compound  space group  case  functional  remark  result
CaAg(010) [Cmcm]/HfO₂(100) [Pca2₁] contact  -  -  ML-r²SCAN+rVV10 with HSE06 band edges  this method failed a lab check  barrier height ΦBn 1.05 eV
Pd₅Ca₂S₇  C2, monoclinic  interchange of one Pd atom and one Ca atom, charge: 0  ML-r²SCAN  -  defect formation energy E_form of a closely spaced antisite pair 1.78 eV
SrPd₂(100) [Fd3̄m]/SrO(100) [Fm3̄m] contact, fit 2  -  -  ML-r²SCAN+rVV10 with HSE06 band edges  this method failed a lab check  barrier height ΦBn 1.66 eV
ordered CdTe₀.₇₅Se₀.₂₅  P4̄3m, cubic  nitrogen-on-selenium substitution (N_Se), in the growth limit that most favours this defect  ML-r²SCAN+rVV10 with HSE06 band edges  further charges may be stable  defect formation energy at mid-gap 2.83 eV
Sr₃GaSiAs₇O₁₇  Pban, orthorhombic  -  ML-HSE06  -  estimated VBM–CBM gap 4.56 eV
MgVRh₂ (103) surface  P4/mmm, tetragonal  -  ML-LDA  -  vacuum work function 4.56 eV
Mn₃Te₅  C2/m, monoclinic  -  ML-r²SCAN+rVV10  -  estimated VBM–CBM gap 0.00 eV
MgSi₂B₂O₈ (001) surface  Pnma, orthorhombic  from the bulk band edges  ML-r²SCAN  -  ionisation energy 8.48 eV
P4/nmm TaMoN(001) on I4/mmm Sr2TiO4(001)  -  -  ML-r²SCAN+rVV10 with HSE06 band edges  this method failed a lab check  barrier height ΦBn 0.01 eV
LiCd₂InTe₄  I4̄2m, tetragonal  neutral tellurium vacancy (V_Te), Te-rich regime  ML-HSE06  -  formation energy 2.49 eV
La0.5Y0.5InO3/Y0.5Bi0.5ScO3 on La0.5Bi0.5In0.5Lu0.5O3(001)  -  -  an ML model of a dielectric-dependent hybrid+SOC  this method failed a lab check  valence-band edge of the first layer above that of the second layer -0.57 eV
amorphous 58.6SiO₂-14.9Nb₂O₅-26.4ZrO₂ (mol%)  -  -  ML-r²SCAN+rVV10  a learned potential made the glass  density ρ 3.43 g/cm³
Ta(110)–VB(101) (CrB structure) interface  -  -  ML-r²SCAN+rVV10  this method failed a lab check  reversible work per unit area to separate the interface into two free surfaces 5.08 J m⁻²
PdSn on Cd2SeTe(001)  -  -  ML-r²SCAN with HSE06 band edges  this method failed a lab check  barrier height ΦBn 0.08 eV
Mg₂Y/AlN(0001̄) Schottky junction  -  -  ML-r²SCAN  -  interface energy per unit area 1.17 J m⁻²
Sc3Zn9Al2  Immm  -  ML-r²SCAN  -  G 56 GPa